# Estimates from a network trained on simulations for real and hypothetical materials

Sc2Mn3S6 [Pnma] | ML-r²SCAN | Δn: 0.07
orthorhombic CrMo2F9 [Cmcm, No. 63] | ML-r²SCAN+U and HSE06 | Δn: 0.03
Rb3Sn3Bi3Se8S4 [C2/m] | ML-r²SCAN and r²SCAN+rVV10 | Δn: 0.46
CoAuCl6 [P-1] | ML-r²SCAN+U+rVV10 and HSE06 | Δn: 0.49